Properties predicted by machine learning for materials that may not exist (not simulated directly)

- hexagonal PtSb(10-10) on top of 4H SiC(11-20): ML-r²SCAN+rVV10 with HSE06 band edges (remark: this method failed a lab check) Schottky barrier Φn 1.70 eV
- Ru (space group P63/mmc), dilute Sn solute: ML-r2SCAN ΔH_sol (elemental solute reference) 0.83 eV
- a-HfSiO4 with a Si metal gate: ML-r2SCAN (remark: a learned potential made the glass) unrelaxed work of adhesion 1.38 J m⁻²
- Ta6Mn3Ga5SiAs6 (space group No. 99): ML-r2SCAN predicted energy gap 0.00 eV